distrontium stannate (Cmce, #64), strontium vacancy hopping, ion charge: 2, path: the easiest
functional: ML-r²SCAN on a learned potential's paths
migration barrier: 1.2 eV

CrKSe₂ (Fd-3m, #227), chromium vacancy hopping, ion charge: 1, path: the easiest
functional: ML-r²SCAN+rVV10 on a learned potential's paths
migration barrier: 1.6 eV

ordered Sn₀.₅Ge₀.₅S (Pmm2, #25), germanium vacancy hopping, path: the easiest
functional: ML-r²SCAN on a learned potential's paths
migration barrier: 1.0 eV

barium monosulfide (Fm-3m, #225), sulfur vacancy hopping, ion charge: -2, path: the easiest
functional: ML-r²SCAN+rVV10 on a learned potential's paths
migration barrier: 1.5 eV

TiNbN₂ (P4/mmm, #123), nitrogen vacancy hopping, path: the easiest
functional: ML-r²SCAN on a learned potential's paths
migration barrier: 2.3 eV

Ni₂CoSc₈AsP₂ (P-1, #2), arsenic vacancy hopping, path: the easiest
functional: ML-r²SCAN+rVV10 on a learned potential's paths
migration barrier: 2.5 eV

scandium sesquioxide (Cmmm, #65), scandium vacancy hopping, ion charge: 3, path: the easiest
functional: ML-HSE06 on a learned potential's paths
migration barrier: 1.8 eV

Y7GaO12 (C2/c), O migration by the vacancy mechanism, charge: -2, path: the easiest
functional: ML-HSE06 on a learned potential's paths
migration barrier: 1.0 eV

Cu₃SiNiSn₃Mo (P6₃/mmc, #194), copper hopping between interstitial positions, path: the easiest
functional: ML-r²SCAN on a learned potential's paths
migration barrier: 0.5 eV

NiCeGeH (Pnma, #62), hydrogen vacancy hopping, path: the easiest
functional: ML-r²SCAN on a learned potential's paths
migration barrier: 0.8 eV

Sm2O3 (Ia-3), O migration by the vacancy mechanism, charge: -2, path: the easiest
functional: ML-r²SCAN on a learned potential's paths
migration barrier: 0.9 eV

RuAs (P213), Ru migration by the vacancy mechanism, path: the easiest
functional: ML-HSE06 on a learned potential's paths
migration barrier: 2.8 eV

tantalum monoboride (Cmcm, #63), boron vacancy hopping, path: the easiest
functional: ML-r²SCAN on a learned potential's paths
migration barrier: 1.6 eV

Sn₂Sr₅As₆ (Pbam, #55), arsenic hopping between interstitial positions, path: the easiest
functional: ML-HSE06 on a learned potential's paths
migration barrier: 0.8 eV

Zr₇Ca₂O₁₆ (R-3, #148), oxygen vacancy hopping, ion charge: -2, path: the easiest
functional: ML-HSE06 on a learned potential's paths
migration barrier: 0.8 eV

TaS2 (C2/m), S migration by the vacancy mechanism, path: the easiest
functional: ML-r²SCAN on a learned potential's paths
migration barrier: 1.3 eV

CuP₁₀ (P-1, #2), copper hopping between interstitial positions, path: the easiest
functional: ML-r²SCAN on a learned potential's paths
migration barrier: 0.5 eV

NbAlCaO₅ (Cc, #9), calcium hopping between interstitial positions, ion charge: 2, path: the easiest
functional: ML-r²SCAN on a learned potential's paths
migration barrier: 0.6 eV

C₃H₇BaN₃O₃S₃ (P2₁/c, #14), nitrogen hopping between interstitial positions, ion charge: 2, path: the easiest
functional: ML-HSE06 on a learned potential's paths
migration barrier: 0.6 eV

BiSiTe₃ (P-31m, #162), tellurium vacancy hopping, ion charge: -2, path: the easiest
functional: ML-r²SCAN+rVV10 on a learned potential's paths
migration barrier: 1.2 eV

ordered BaIn₀.₅Ga₀.₅S₂ (I-4, #82), barium hopping between interstitial positions, ion charge: 1, path: the easiest
functional: ML-HSE06 on a learned potential's paths
migration barrier: 0.5 eV

Cu₂Pt₅Ni₂ (C2/m, #12), platinum vacancy hopping, path: the easiest
functional: ML-r²SCAN on a learned potential's paths
migration barrier: 1.3 eV

Ru₃Nb (Pm-3m, #221), ruthenium hopping between interstitial positions, path: the easiest
functional: ML-r²SCAN on a learned potential's paths
migration barrier: 0.5 eV

Sr8Bi12O25 (Pmm2), O migration by the vacancy mechanism, charge: 2, path: the easiest
functional: ML-r²SCAN on a learned potential's paths
migration barrier: 0.7 eV

TiGe (Pnma, #62), germanium hopping between interstitial positions, path: the easiest
functional: ML-r²SCAN on a learned potential's paths
migration barrier: 0.4 eV

La₆CSe₅ (C2/m, #12), lanthanum hopping between interstitial positions, path: the easiest
functional: ML-r²SCAN on a learned potential's paths
migration barrier: 0.9 eV

Co₃Mg₉La (C2/m, #12), magnesium vacancy hopping, path: the easiest
functional: ML-r²SCAN on a learned potential's paths
migration barrier: 0.4 eV

CsFe3Al6Si6O21(BO3)3F (R3m), F migration by the vacancy mechanism, charge: -1, path: the easiest
functional: ML-HSE06 on a learned potential's paths
migration barrier: 4.8 eV

ordered TiGe₀.₅Si₀.₅ (P2₁/m, #11), germanium vacancy hopping, path: the easiest
functional: ML-r²SCAN on a learned potential's paths
migration barrier: 0.7 eV

Hf₂Ga₃Pb₃SbO₁₄ (P321, #150), lead hopping between interstitial positions, ion charge: 2, path: the easiest
functional: ML-HSE06 on a learned potential's paths
migration barrier: 0.3 eV

Ru₇Mo (P-6m2, #187), ruthenium vacancy hopping, path: the easiest
functional: ML-r²SCAN on a learned potential's paths
migration barrier: 2.1 eV

V₈Nb₃BeO₂₂ (P-4, #81), oxygen vacancy hopping, ion charge: 3, path: the easiest
functional: ML-r²SCAN+U on a learned potential's paths
migration barrier: 0.8 eV